## Eu$_3$Ga$_4$V$_6$ [P2, #3]
ML-DFT (r2SCAN) results
absorptive part of the interband relative permittivity at 1.5 eV: 25

## Bi$_2$GaGeKPt$_3$Sn$_{10}$ [P-6m2, #187]
ML-r2SCAN+rVV10 results
absorptive part of the interband relative permittivity at 1.5 eV: 35